# Properties predicted by machine learning for materials that may not exist (not simulated directly)

Ag2CdSnSe2S2 (space group Fmm2), Er on Cd's site, in the growth that favours it most; ML-r2SCAN+rVV10 with HSE06 band edges (remark: further charges may be stable); formation energy with Fermi level in mid gap 1.20 eV
Cd₂Ge₂As₃P (space group #5), Ag_Cd, at the chemical potential limit most favorable to the defect; ML-r2SCAN+rVV10 with HSE06 band edges (remark: further charges may be stable); formation energy with Fermi level in mid gap 0.62 eV
PbNb8O21 (space group P2/c), Ca on Pb's site, in the growth that favours it most; ML-r2SCAN with HSE06 band edges (remark: further charges may be stable); formation energy with Fermi level in mid gap 0.25 eV
NaAgCl₂ (space group #166), Cd_Ag; an ML model of the study of a defect (r2SCAN, against HSE06's band edges) (remark: further charges may be stable); defect's formation energy in mid-gap, under the growth that favours it 0.68 eV
Sb2AsAuS6 (space group C2/c), interstitial As, in the growth that favours it most; ML-r2SCAN+rVV10 with HSE06 band edges (remark: further charges may be stable); formation energy with Fermi level in mid gap 1.17 eV
BaGeSi₃O₉ (space group #188), Rb_Ba, at the chemical potential limit most favorable to the defect; ML-r2SCAN with HSE06 band edges (remark: further charges may be stable); formation energy with Fermi level in mid gap 0.12 eV
silicon arsenide (SiAs) (space group #12), Pb_As, at the chemical potential limit most favorable to the defect; ML-r2SCAN+rVV10 with HSE06 band edges (remark: further charges may be stable); formation energy with Fermi level in mid gap 1.04 eV
ZnGeAs2 (space group I-42d), V on Ge's site, in the growth that favours it most; ML-r2SCAN+rVV10 with HSE06 band edges (remark: further charges may be stable); formation energy with Fermi level in mid gap 1.11 eV
Sr₄Ta₂O₉ (space group #165), Bᵢ; an ML model of the study of a defect (r2SCAN, against HSE06's band edges) (remark: further charges may be stable); defect's formation energy in mid-gap, under the growth that favours it 0.48 eV
aluminum orthoborate (AlBO₃) (space group #15), Fᵢ; an ML model of the study of a defect (r2SCAN+rVV10, against HSE06's band edges) (remark: further charges may be stable); defect's formation energy in mid-gap, under the growth that favours it 4.48 eV
SnGeO₄ (space group #65), Naᵢ; an ML model of the study of a defect (r2SCAN, against HSE06's band edges) (remark: further charges may be stable); defect's formation energy in mid-gap, under the growth that favours it 1.94 eV
cesium bismuth bromide perovskite, Ni_Bi, at the chemical potential limit most favorable to the defect; ML-r2SCAN+rVV10 with HSE06 band edges (remark: further charges may be stable); formation energy with Fermi level in mid gap 0.92 eV
CuBe2AlTe4 (space group Pmn21), interstitial H; an ML model of the study of a defect (r2SCAN+rVV10, against HSE06's band edges) (remark: further charges may be stable); defect's formation energy in mid-gap, under the growth that favours it 1.27 eV
sodium selenide (Na₂Se) (space group #225), Ge_Se, at the chemical potential limit most favorable to the defect; ML-r2SCAN+rVV10 with HSE06 band edges (remark: further charges may be stable); formation energy with Fermi level in mid gap 1.93 eV
LaYZnO4 (space group Pbam), interstitial Zn, in the growth that favours it most; ML-r2SCAN with HSE06 band edges (remark: further charges may be stable); formation energy with Fermi level in mid gap 0.94 eV
strontium zirconate (SrZrO₃) (space group #63), N_O; an ML model of the study of a defect (r2SCAN, against HSE06's band edges) (remark: further charges may be stable); defect's formation energy in mid-gap, under the growth that favours it 1.42 eV
RbCuTeS3 (space group Pmn21), N on S's site, in the growth that favours it most; ML-r2SCAN+rVV10 with HSE06 band edges (remark: further charges may be stable); formation energy with Fermi level in mid gap 3.19 eV
CaZrGeO₅ (space group #2), Nb_Zr, at the chemical potential limit most favorable to the defect; ML-r2SCAN with HSE06 band edges (remark: further charges may be stable); formation energy with Fermi level in mid gap 0.10 eV
BaSr2CaSc4O10 (space group Pc), Ca on Sc's site, in the growth that favours it most; ML-r2SCAN with HSE06 band edges (remark: further charges may be stable); formation energy with Fermi level in mid gap -0.21 eV
CsCuO (space group #142), Mgᵢ; an ML model of the study of a defect (r2SCAN, against HSE06's band edges, with one trapped carrier's self-interaction removed) (remark: further charges may be stable); defect's formation energy in mid-gap, under the growth that favours it 3.80 eV
Rb₂NaTaSe₄ (space group #70), Hᵢ, at the chemical potential limit most favorable to the defect; ML-r2SCAN with HSE06 band edges (remark: further charges may be stable); formation energy with Fermi level in mid gap 1.88 eV
NaTiF4 (space group Pbcn), Na vacancy, in the growth that favours it most; ML-r2SCAN with HSE06 band edges (remark: further charges may be stable); formation energy with Fermi level in mid gap 0.06 eV
K₂Ca₂NpO₆ (space group #12), Oᵢ, at the chemical potential limit most favorable to the defect; ML-r2SCAN with HSE06 band edges (remark: further charges may be stable); formation energy with Fermi level in mid gap 1.60 eV
lead selenide (PbSe) (space group #225), Hᵢ; an ML model of the study of a defect (r2SCAN+rVV10, against HSE06's band edges) (remark: further charges may be stable); defect's formation energy in mid-gap, under the growth that favours it 1.72 eV
gallium antimonide (GaSb) (space group #186), Al_Ga, at the chemical potential limit most favorable to the defect; ML-r2SCAN+rVV10 with HSE06 band edges (remark: further charges may be stable); formation energy with Fermi level in mid gap 0.04 eV
chalcopyrite silver indium telluride, V_In, at the chemical potential limit most favorable to the defect; ML-r2SCAN+rVV10 with HSE06 band edges (remark: further charges may be stable); formation energy with Fermi level in mid gap 1.60 eV
LiBaSb (space group #194), Ba_Sb, at the chemical potential limit most favorable to the defect; ML-r2SCAN with HSE06 band edges (remark: further charges may be stable); formation energy with Fermi level in mid gap 2.39 eV
Zn₂SSe (space group #160), Oᵢ; an ML model of the study of a defect (r2SCAN+rVV10, against HSE06's band edges) (remark: further charges may be stable); defect's formation energy in mid-gap, under the growth that favours it 1.86 eV
Tb₃SbSiSe₇ (space group #173), P_Se, at the chemical potential limit most favorable to the defect; ML-r2SCAN with HSE06 band edges (remark: further charges may be stable); formation energy with Fermi level in mid gap 0.87 eV
yttrium tantalate (YTaO₄) (space group #13), Cl_O, at the chemical potential limit most favorable to the defect; ML-r2SCAN with HSE06 band edges (remark: further charges may be stable); formation energy with Fermi level in mid gap 1.03 eV
Y₂TeSeS (space group #62), V_S, at the chemical potential limit most favorable to the defect; ML-r2SCAN+rVV10 with HSE06 band edges (remark: further charges may be stable); formation energy with Fermi level in mid gap 0.76 eV
PtSnSe (space group #29), F_Se, at the chemical potential limit most favorable to the defect; ML-r2SCAN with HSE06 band edges (remark: further charges may be stable); formation energy with Fermi level in mid gap 1.06 eV